Within ML-DFT (r2SCAN), LaPd₃Au₄ (Immm) is found to have a K/μ of 3.98.